Surrogate-model predictions

[estimated HSE] 2H-MoS2 (P6_3/mmc), F_S-Cl_S: pair binding energy for neutral defects (positive means attraction) = 0.49 eV